Crystal; Theory; Remark; Result
RuO2 (110) contact to single-layer WSi2N4; ML-r2SCAN+rVV10; -; unrelaxed work of separation 0.41 J/m²
a-Zr0.93Ti0.07Ox; ML-DFT (r2SCAN); a learned potential made the glass; static dielectric constant 24.4